Crystal; Symmetry; Case; Functional; Remark; Result
a-SiO2/(Al,Sr)O_x/a-HfO2 (Al:Sr = 75:25 in the interlayer); -; -; ML-r2SCAN; "a learned potential made the glass; this method failed a lab check; the HfO2 is largely crystalline"; gate threshold voltage shift -0.286 V
Mg9Zn3Sb4As4; Cm; -; ML-HSE06+D3; -; estimated bandgap 0.89 eV
LiAlSi2O6; C2/c; Fe on Li's site; ML-r2SCAN with HSE06 band edges; further charges may be stable; (1+/0) thermodynamic transition level above the valence band edge 5.11 eV
AlGaN (62.5% Al)/In0.125Al0.375Ga0.5N heterostructure, coherently strained to (0001)-oriented ZnO; -; -; ML-HSE06 + spin-orbit coupling; this method failed a lab check; VBO (Al0.625Ga0.375N relative to In0.125Al0.375Ga0.5N) -0.15 eV
Ga3Co3CuPtO12; Cmmm; -; ML-r2SCAN+U; -; shear elastic modulus 90 GPa
Ca3Zn8; P422; (110) surface; ML-r2SCAN; -; specific surface energy 0.92 J/m^2
InP/In0.5Al0.5As0.375P0.625 heterostructure, coherently strained to (001)-oriented InP; -; -; ML-HSE06 + spin-orbit coupling; this method failed a lab check; VBO (InP relative to In0.5Al0.5As0.375P0.625) -0.03 eV
film of Mg(0001) on CaZrO3(001); -; -; ML-r2SCAN+rVV10; this method failed a lab check; interface separation energy 0.94 J/m^2
glassy Mo0.18B0.51H0.31 (mass density 2.014 g cm⁻³); -; -; ML-r2SCAN+rVV10; a learned potential made the glass; energy of formation ΔE_f 0.07 eV per atom
LiBiCu2F8; I422; interstitial F; ML-HSE06; further charges may be stable; acceptor ionization energy (0/1−) 1.37 eV
Tl in Rh at 450 K; -; -; ML-r2SCAN; -; free energy of solute segregation to grain boundaries -0.83 eV
Ba2V(AsO4)3; C2/c; -; ML-r2SCAN; -; ΔE_f -2.14 eV per atom